Estimated by a model fitted to DFT

ML-predicted HSE06 hybrid DFT run on 4H-silicon carbide, vanadium interstitial paired with a magnesium atom occupying a silicon lattice site finished: E_bind (Mg(Si)^0 + vanadium(i)^2+ ⇌ (Mg(Si)-vanadium(i))^2+, isolated defects minus complex) = 2.47 eV
ML-HSE06 hybrid DFT run on zinc(II) oxide, interstitial bromine (Br(i)) diffusion, q=+3 finished: migration barrier = 1.05 eV